La₄Ru₅In (Cmmm)
functional: ML-r2SCAN
average sound speed v_avg: 1.93 km/s

LiSi₃Te₄ (Pm)
functional: ML-r2SCAN+rVV10
average sound speed v_avg: 2.02 km/s

TaAgAu₆ (C2/m)
functional: ML-r2SCAN
average sound speed v_avg: 1.57 km/s

Cs₂LiAlCl₆ (Fm-3m)
functional: ML-r2SCAN
average sound speed v_avg: 2.36 km/s

Ca₂RhNiZn (Cmmm)
functional: ML-r2SCAN
average sound speed v_avg: 2.79 km/s

Sc₄Pd₃Au (P4/mmm)
functional: ML-r2SCAN
average sound speed v_avg: 2.54 km/s

Mg₄Pt₃Zn (P4/mmm)
functional: ML-r2SCAN
average sound speed v_avg: 2.38 km/s

Sr2LaZn3 (P-1)
functional: ML-r2SCAN
average sound speed v_avg: 1.90 km/s

Cr₄Nb₃Fe (Pmmm)
functional: ML-r2SCAN
average sound speed v_avg: 3.48 km/s

Sc₅Be₂Sn (I4/mmm)
functional: ML-r2SCAN
average sound speed v_avg: 3.95 km/s

Mn₁₅Sb₄As₆O₃₀ (C2/m)
functional: ML-r2SCAN+U
average sound speed v_avg: 2.77 km/s

Y₆Si₃Ni₁₃Pt₃ (C2/m)
functional: ML-r2SCAN
average sound speed v_avg: 3.05 km/s

Ca4Ru3O10 (I4/mmm)
functional: ML-r2SCAN
average sound speed v_avg: 4.45 km/s

Sc₂ZrSn (P4/mmm)
functional: ML-r2SCAN
average sound speed v_avg: 3.10 km/s

Ba₂YGeSe₅ (Cmc2₁)
functional: ML-r2SCAN+rVV10
average sound speed v_avg: 2.29 km/s

Si6H7S3N2 (P-1)
functional: ML-r2SCAN+rVV10
average sound speed v_avg: 2.43 km/s